Machine-learning estimates, not calculations

According to surrogate r2SCAN+rVV10, I4/mmm MoSi2(110) on Pnma MgB4(001) (remark: this method failed a lab check: work of separation) has a work of separation of 2.92 J/m2.
According to surrogate r2SCAN+rVV10, cubic ZrRu(110) on orthorhombic Sb<sub>2</sub>Se<sub>3</sub>(101) (remark: this method failed a lab check: work of separation) has a work of separation of 2.53 J/m2.
According to surrogate r2SCAN+rVV10, the SiC(10−10) (4H type)–Ba(110) interface (remark: this method failed its lab check) has a work of separation of 2.31 J/m2.
According to surrogate r2SCAN+rVV10, cubic La(111) on 6H SiC(10-10) (remark: this method failed a lab check: work of separation) has a work of separation of 3.54 J/m2.
At the surrogate r2SCAN+rVV10 level, the Al-terminated 211 MAX-type Ta<sub>2</sub>AlC(0001)–Hf(0001) interface (remark: this method has passed no lab check, and failed one on pairs that react) shows a work of separation of 3.78 J/m2.
According to surrogate r2SCAN+rVV10, trigonal Tm<sub>2</sub>O<sub>2</sub>S(0001) on hexagonal WSe<sub>2</sub>(0001) has a work of separation of 0.37 J/m2.
According to surrogate r2SCAN+rVV10, the FeB-type TiB(210)–Pt(111) interface (remark: this method has passed no lab check, and failed one on pairs that react) has a work of separation of 5.37 J/m2.
According to surrogate r2SCAN+rVV10, hexagonal Zr<sub>5</sub>Si<sub>3</sub>(10-11) on tetragonal MnGa(001) has a work of separation of 3.22 J/m2.
At the surrogate r2SCAN+rVV10 level, B2 TiRe(111) on B2 VTc(110) shows a work of separation of 5.24 J/m2.
At the surrogate r2SCAN+rVV10 level, CsCl-type PrCd(100) on hexagonal Zr<sub>5</sub>Si<sub>3</sub>(10-10) shows a work of separation of 2.6 J/m2.
At the surrogate r2SCAN+rVV10 level, P63/mmc V2AlC(0001) on P6/mmm LaGa2(0001) shows a work of separation of 3.95 J/m2.
According to surrogate r2SCAN+rVV10, Y(0001) on Pd2Si(10−11) (Fe2P structure) (remark: this method has passed no lab check, and failed one on pairs that react) has a work of separation of 3.31 J/m2.